Surrogate-model predictions for known or invented materials (not first-principles results).

the interface of Ge0.59375Si0.40625 with Al0.0625Ga0.9375As0.875Sb0.125 on a (001) Ge substrate was studied in ML-HSE06+SOC (remark: this method failed a lab check), where its Ec(Al0.0625Ga0.9375As0.875Sb0.125) - Ec(Si0.40625Ge0.59375) equals 0.2 eV. CsNa2BN2 (space group P1, no. 1) was studied in ML-r²SCANh, where its high-frequency dielectric constant equals 3.2. Within ML-r²SCAN+rVV10, NbTlBi2Br4O4 (space group C2, no. 5) is found to have a ΔEf of -1.6 eV/atom. amorphous (Zr0.44Ge0.38Hf0.1Si0.08)O2 was studied in ML-r²SCAN+rVV10 (remark: a learned potential made the glass), where its mass per unit volume equals 5.1 g/cm³. Within ML-DFT-r2SCAN, Y and Ni on each other's sites in Y2Ni2Al3 (space group C2/m) (charge: 0) is found to have a close anti-site pair energy of 3.3 eV. Within ML-r²SCAN with HSE06 band edges, a Mo8P5 contact on Si(110), with interfacial Cl (remark: this method failed a lab check) is found to have a Schottky barrier height for electrons of 0.4 eV. Within ML-r²SCAN+rVV10, the VH2(111)/monoclinic HfO2(111) interface, lattice match 2 (remark: this method failed a lab check) is found to have an ideal work of separation of 1.1 J m-2. Nd2Hf2O7 (neodymium hafnate) (space group Fd-3m, no. 227) was studied in ML-DFT-r2SCAN (remark: 4f levels left out), where its estimated energy gap equals 4.4 eV. the AlPO4(10-10)/InP(100) interface was studied in ML-r²SCAN+rVV10 (remark: this method failed a lab check), where its ideal work of separation equals 0.7 J m-2. Within ML-DFT-r2SCAN, Ta3Cu on top of a-Al2O3, with 2 interfacial O atoms per nm² (remark: a learned potential made the glass) is found to have an unrelaxed W_sep of 2.6 J m-2. Within ML-DFT-r2SCAN, ZnTiTeO6 (space group P312) is found to have a direction-averaged phonon thermal conductivity of the isotopically pure crystal at room temperature from the Boltzmann transport equation with r2SCAN of 4 W m-1 K-1. Ba2EuTaO6 (space group C2/c, no. 15) (at 300 K) was studied in ML-DFT-r2SCAN, where its kL (no isotope scattering) equals 1.6 W m-1 K-1. Sr3Nb4O12 (space group Im-3, no. 204) was studied in ML-DFT-r2SCAN, where its intraband plasma energy at the r2SCAN level equals 3.7 eV. Within ML-r²SCAN+rVV10, amorphous germanium-tellurium-selenium-sulfur (24 at.% Ge, 33 at.% Te, 25 at.% Se and 18 at.% S) (remark: a learned potential made the glass) is found to have an energy of formation from the elements of -0.1 eV/atom. A neutral V_Ru center in LiRu2 (space group Fd-3m, no. 227) (Ru-rich) was studied in ML-DFT-r2SCAN, where its ΔEf equals 1.4 eV. Within ML-r²SCAN+rVV10, ZrOsO4F4 (space group C2221, no. 20) (at 300 K) is found to have a kL (no isotope scattering) of 1.7 W m-1 K-1. Within ML-DFT-r2SCAN, LiV7O16 (space group Pm, no. 6) is found to have a plasma frequency of 0.9 eV. A neutral V_O center in MgTi(BO3)2 (space group P212121, no. 19) (O-rich) was studied in ML-r²SCAN+U, where its ΔEf equals 6.1 eV. LaCoCuGa2 (space group P4/nmm, no. 129) was studied in ML-DFT-r2SCAN, where its estimated energy gap equals 0.0 eV. Within ML-r²SCAN+rVV10, TiMo2Se2O4 (space group P63/mmc, no. 194) is found to have a plasma frequency of 1.3 eV. Within ML-HSE06 with spin-orbit coupling where it matters, over all directions, ordered In0.8Ga0.2As (space group P21, no. 4) is found to have a CBM effective mass of 0.05 m₀. Within ML-RPBE, the (100) surface plane of SrY2Ag3 (space group P4/mmm, no. 123) is found to have a DFT-RPBE adsorption energy E_ads of S of -3.2 eV. Within ML-DFT-PBEsol, the (001) surface plane of ordered Hf0.5Zr1.5WRe3 (space group Cm, no. 8) is found to have an electron work function of 3.6 eV. Within ML-DFT-r2SCAN, AgOsCl6 (space group P42/m, no. 84) is found to have a ΔEf of -0.7 eV/atom.